{"formula": "ordered K0.5Na0.5Cu3S2", "sg": "R-3m", "xc": "ML-HSE06", "estimated bandgap energy [eV]": 2.12}
{"formula": "ZrP8PdPt4Rh", "sg": "Cm", "xc": "ML-r2SCAN", "plasma frequency [eV]": 2.59}
{"formula": "fcc Ni (100)/monoclinic BaTi2O5 (10-1)", "xc": "ML-r²SCAN+rVV10", "remark": "this method failed a lab check", "work of separation per unit area [J m-2]": 1.67}
{"formula": "LiPdF4", "sg": "C2/m", "xc": "ML-r²SCAN and HSE06", "static k value": 6.06}
{"formula": "DyTiSbO6", "sg": "P312", "xc": "ML-r²SCAN+rVV10", "me* [m₀]": 1.16}
{"formula": "ordered Zn0.75Cd0.25S", "sg": "R3m", "xc": "ML-r2SCAN", "static k value": 8.7}
{"formula": "CaY4Sb4Se", "sg": "I4/mmm", "xc": "ML-PBEsol", "bulk modulus K [GPa]": 62}
{"formula": "Ti3Mo5C3", "sg": "P4/mmm", "case": "(210) surface", "xc": "ML-r2SCAN", "work function [eV]": 3.98}
{"formula": "TlV6RhO6", "sg": "Pmmn", "xc": "ML-HSE06", "estimated bandgap energy [eV]": 0.03}
{"formula": "Y2NiCuGe4", "sg": "Amm2", "xc": "ML-r2SCAN", "plasma frequency [eV]": 3.99}
{"formula": "a-Ga31As6Te54Se9", "xc": "ML-HSE06", "remark": "a learned potential made the glass", "estimated Eg (without band tails) [eV]": 1.59}
{"formula": "Tl7Ge14SbAs10", "sg": "I212121", "xc": "ML-HSE06", "estimated bandgap energy [eV]": 0.36}
{"formula": "amorphous 61.5ZrO2·34.4SiO2·4.2Nb2O5", "xc": "ML-r²SCAN+rVV10", "remark": "a learned potential made the glass", "formation energy relative to the pure elements [eV atom⁻¹]": -3.33}
{"formula": "Ta", "sg": "Im-3m", "case": "dilute Si solute", "xc": "ML-r2SCAN", "solution energy relative to the elemental solute [eV]": -0.68}
{"formula": "film of Ag (111) on BeAl2O4 (101)", "xc": "ML-r²SCAN+rVV10 with HSE06 band edges", "electron Schottky barrier [eV]": 4.83}
{"formula": "MgScGaO4", "sg": "R3m", "case": "neutral Ga vacancy, Ga-rich", "xc": "ML-r2SCAN", "formation enthalpy [eV]": 9.32}
{"formula": "SrLa3Al8", "sg": "R3m", "xc": "ML-PBEsol", "electrical resistivity at 300 K [micro-ohm cm]": 58}
{"formula": "SrLaPdGe2", "sg": "C2/m", "xc": "ML-r2SCAN", "plasma frequency [eV]": 2.46}
{"formula": "junction between BiGaO3 and LaAlO3 on a (001) BiSc0.25In0.75O3 substrate", "xc": "an ML model of a dielectric-dependent hybrid + spin-orbit coupling", "remark": "this method failed a lab check", "conduction band discontinuity ΔEc (positive if higher in LaAlO3) [eV]": 1.36}
{"formula": "trigonal ZrTe2 (0001)/hexagonal Ba4Ta2O9 (0001) contact", "xc": "ML-r²SCAN+rVV10 with HSE06 band edges", "remark": "this method failed a lab check", "electron Schottky barrier [eV]": 4.87}
{"formula": "Nb3RhB3", "sg": "Cmcm", "xc": "ML-r2SCAN", "estimated bandgap energy [eV]": 0.00}
{"formula": "PdSi deposited on ZnSe (110)", "xc": "ML-r2SCAN", "interface energy E_int [J m-2]": 0.98}
{"formula": "Sr3Zn2Ag4", "sg": "C2/m", "xc": "ML-r2SCAN", "plasma frequency [eV]": 4.55}
{"formula": "ordered CaGe0.5Si0.5N2", "sg": "I-4", "case": "Ga(Ca) defect", "xc": "ML-r²SCAN with HSE06 band edges", "remark": "further charges may be stable", "(0/-1) CTL above the VBM [eV]": 2.93}